Estimated by a model fitted to DFT

polar orthorhombic HfO2, nearest-neighbor pair of a Ta_Hf substitution and scandium on the hafnium site; ML-predicted HSE06; binding energy (positive if they attract) (between neutral defects): 4.22 eV
SiC, Mg(C) diffusing via V(C) in charge state -4, 4H; ML-predicted HSE06; long-range migration barrier: 4.11 eV
zinc-blende InP, As_In substitutional defect and Hf occupying one In site side by side; surrogate HSE06 (remark: shallow levels aren't counted); transition level for +2/+1 relative to the VBM: 0.49 eV
rhombohedral LaAlO3, first-neighbour pair formed by Cu substituting for Al and Lu occupying one Al site; ML-predicted HSE06; complex binding energy for total charge -2: 0.12 eV
hexagonal La2O3, Sc on La's site next to Sr on La's site; ML-estimated HSE06; energy gain upon Sc_La(0) + Sr_La(-1) → Sc_La–Sr_La(-1): 0.14 eV
Si3N4 in P63/m, interstitial Be atoms in the 0 charge state, β-phase; ML-estimated HSE06; kinetic barrier to long-range diffusion: 0.59 eV
β-Ga2O3, nearest-neighbour pair of substitutional Mg on the Ga site and Y on the Ga sublattice; estimated HSE06; binding energy with the Fermi level at the conduction band's bottom: 0.04 eV
periclase (MgO), Re_Mg substitutional defect paired with the Al_Mg substitutional defect at nearest-neighbour distance; ML-estimated HSE06; binding energy of the complex formed via Al_Mg(+1) + Re_Mg(-1) + 2 e⁻ → Al_Mg–Re_Mg(-2): 0.84 eV